In0.9375Al0.0625As0.125P0.875/In0.25Al0.75As0.25Sb0.75 on InAs(001); ML-HSE06+SOC (remark: this method failed a lab check); conduction band offset (In<sub>0.25</sub>Al<sub>0.75</sub>As<sub>0.25</sub>Sb<sub>0.75</sub> relative to In<sub>0.9375</sub>Al<sub>0.0625</sub>As<sub>0.125</sub>P<sub>0.875</sub>): 0.9 eV
Al2Si4O11 in P-1, interstitial S; an ML model of the study of a defect (r2SCAN+rVV10, against HSE06's band edges) (remark: further charges may be stable); ΔH<sub>f</sub> of the defect at E<sub>F</sub> = E<sub>VBM</sub> + E<sub>g</sub>/2 in its most favorable growth limit: 2.5 eV
SrAg<sub>2</sub>BS<sub>4</sub> in #119; ML-HSE06 hybrid DFT; predicted VBM–CBM gap: 0.0 eV
Hf<sub>3</sub>Al<sub>16</sub>Cu<sub>2</sub>Sn<sub>6</sub> in #191; ML-r2SCAN meta-GGA; E<sub>f</sub>: -0.1 eV per atom